Machine-learning estimates, not calculations

| formula | theory | remark | separation work [J/m^2] |
|---|---|---|---|
| B35 CoSn (0001) grown on hexagonal AlN (0001)A | ML-estimated r2SCAN+rVV10 | this method failed a lab check: work of separation | 2.76 |
| trigonal MgI₂ (0001) grown on trigonal Mg₃Nb₆O₁₁ (101̄0) | ML-estimated r2SCAN+rVV10 | - | 0.38 |